ML-r²SCAN gives Ni$_{6}$CaB$_{4}$ (P$\bar{3}$m1, trigonal) a ρλ of 14.3 ×10⁻¹⁶ Ω m².
ML-r²SCAN predicts that PtRhPdGa (F-43m) has a ρλ of 8.8 ×10⁻¹⁶ Ω m².
ML-r²SCAN predicts that MgY2Al6 (P6/mmm) has a ρλ of 15.1 ×10⁻¹⁶ Ω m².
ML-r²SCAN gives Ga$_{2}$Zn$_{3}$La (P6/mmm, hexagonal) a ρλ of 15.1 ×10⁻¹⁶ Ω m².
ML-r²SCAN gives Li3AlCuSiHgPd (P3m1) a ρλ of 12.4 ×10⁻¹⁶ Ω m².
ML-r²SCAN gives VFe14In (P6/mmm) a ρλ of 15.2 ×10⁻¹⁶ Ω m².
ML-r²SCAN predicts that Ca$_{7}$Zn$_{2}$Cd$_{16}$GeIrPt$_{8}$ (P4mm, tetragonal) has a ρλ of 20.2 ×10⁻¹⁶ Ω m².
ML-r²SCAN gives CuNi$_{10}$P$_{3}$ (P$\bar{3}$m1, trigonal) a ρλ of 16.5 ×10⁻¹⁶ Ω m².